Source of all values: a machine-learned model estimating the named method's output, not calculations or measurements. Some random noise has been added.

For the E_bind (energy released on pairing) for neutral pair from neutral constituents of the (Fe_Sn–V_O) defect complex in tetragonal tin(II) oxide, estimated HSE06 hybrid DFT yields about 0.9 eV.
In this work, the defect-pair binding energy for a single nickel adatom directly beside an extra hydrogen atom on the monolayer in ML MoTe2 (remark: all defects neutral) at the estimated HSE06 hybrid DFT level is about 1.05 eV.
With exchange and correlation described by estimated HSE06 hybrid DFT, the pairing energy for neutral pair from neutral constituents (isolated defects minus complex) for Mg on Mo's site next to Sb on Mo's site in 2H-MoS2 (P63/mmc) is about 0.61 eV.
Method: estimated HSE06 hybrid DFT; property: association energy for neutral pair from neutral constituents (positive = bound); structure: Sb on Ga's site next to interstitial Ag in InGaZnO4 (P2/m, an ordered alloy); value: about -0.2 eV.
Property: E<sub>bind</sub> for neutral defects (energy released on pairing); system: B on Si's site next to La on Si's site in beta-Si3N4 (P63/m); estimated HSE06 hybrid DFT value: 1.3 eV.
Applied to a Be-on-Ga substitution complexed with a Ta-on-Ga substitution in gallium(III) antimonide-I, estimated HSE06 hybrid DFT gives the binding energy (positive if they attract) (between neutral defects) as 0.93 eV.
Evaluating the pairing energy for neutral defects (energy cost of separating the pair) for the vacancy–aluminum complex (V_{O}–Al_{Sc}) in C-type Sc2O3 with estimated HSE06 hybrid DFT gives 0.1 eV.
Based on estimated HSE06 hybrid DFT, the binding energy (positive if they attract) (between neutral defects) for chlorine substituting for carbon complexed with sulfur substituting for carbon in 4H-carborundum (No. 186) is estimated at 0.24 eV.
Modelling a defect pair of a Na interstitial and a substitutional Sr impurity at the Be site in bromellite (beryllium monoxide) with estimated HSE06 hybrid DFT, one finds that the binding energy Eb (isolated defects minus complex) for neutral defects is 0.7 eV.
The table lists the estimated HSE06 hybrid DFT binding energy of the complex (positive means attraction) for neutral defects for interstitial C next to interstitial Sc in zinc-blende GaP (F-43m) as 2.9 eV.
Estimated HSE06 hybrid DFT puts the neutral complex binding energy for ML MoSe2 with phosphorus occupying one Se site sitting right next to substitutional strontium on the Mo site at 0.5 eV.
At the estimated HSE06 hybrid DFT level, the association energy (energy released on pairing) for neutral defects for O-site H complexed with Ge-site Nb in tetragonal GeO2 is about 0.88 eV.
